Rough figures, taken from calculations and perturbed at random.

The table lists the approximate HSE06 with spin–orbit coupling ΔEc (In0.625Al0.375As0.625P0.375 relative to In0.875Al0.125As0.0625P0.9375) for the interface of In0.875Al0.125As0.0625P0.9375 with In0.625Al0.375As0.625P0.375, (001) orientation, at the in-plane lattice constant of InP as -0.11 eV.
System: Ge substituting for Al or Ga at the Al0.5Ga0.5As/GaAs(001) interface (sheet concentration of 1.56×10¹⁴ atoms/cm²); functional: approximate DFT (r2SCAN); substitutional impurity energy on the gallium site in the bulk region of GaAs, referenced to the principal interface site: about 0.0 eV.
Turning to AlAs (001) contacted by PdCu3 (remark: this method failed its lab check), the approximate r²SCAN with HSE06 band edges barrier height ΦBp amounts to about 1.33 eV.
Approximate r²SCAN+rVV10 with HSE06 band edges predicts the ΔEv (MoS2 relative to Ca(OH)2) for monolayer Ca(OH)2 stacked on monolayer MoS2 (remark: this method failed a lab check: barrier for holes) to be 0.0 eV.
Evaluating the work of separation with slabs frozen at the interface geometry for a MgRu electrode on a-Al2O3 (remark: a learned potential made the glass) with approximate DFT (r2SCAN) gives 1.8 J/m2.
For Co migration by the vacancy mechanism in Au (Fm-3m, fcc, on Au's site, paired with a vacancy of Au), the max. ETS over solute jumps at the approximate DFT (r2SCAN) level of theory is 0.43 eV.
Property: migration barrier height along [0 0 1]; system: vacancy-assisted diffusion of substitutional fluorine on oxygen sites in polar orthorhombic HfO2 (+1 charge state) (remark: At the highest saddle the closed shell isn't the lowest electronic state; If the spin changes on the way, to 2 unpaired electrons, the barrier in r2SCAN could be as low as 2.42 eV; If the spin changes on the way, to 2 unpaired electrons, the barrier in HSE06 could be as low as 2.57 eV; In r2SCAN, in the smaller cell, this record's own spin lies at only 1.73 eV at the highest saddle of the path with 2 unpaired electrons); approximate DFT (r2SCAN) value: about 2.89 eV.
When C substituting for Ge in plane 3 (site 3, 2 Ge and 2 Si neighbors) at the a-Ti0.50(Si,Ge)0.50/Si0.5Ge0.5 interface, sample 1 is treated with approximate HSE06 with spin–orbit coupling, the ΔΦBn is 0.03 eV.
According to approximate hybrid DFT (HSE06), the dopant energy in bulk Al0.5Ga0.5As relative to bulk GaAs for Cd substituting for Al or Ga at the Al0.5Ga0.5As/GaAs(001) interface (sheet concentration of 1.56×10¹⁴ atoms/cm²) equals 0.09 eV.
We report the approximate DFT (r2SCAN) work of separation with slabs frozen at the interface geometry for a crystalline Ta3Pb electrode on a-ZrO2 (remark: a learned potential made the glass) as about 2.44 J/m2.
For reference, the approximate hybrid DFT (HSE06) association energy (energy cost of separating the pair) for neutral defects for a hafnium-on-zirconium substitution next to interstitial hydrogen in monoclinic O2Zr (P21/c, monoclinic) is about 0.2 eV.
